Estimates, from a fitted model

ML-estimated fundamental band gap [electron-volts]
orthorhombic GeS0.57Se0.43 [#62], 1.39
BaCdGeS4, 3.31
Bi3SbS7, 1.29
GaSb0.92Bi0.08, 0.49
Na2Si0.1In2Ge0.9Se6, 2.48
OsSn0.3Sb1.7, 0.15
C4Br4O, 2.59
Tl4Sn5Sb8Te24, 0.27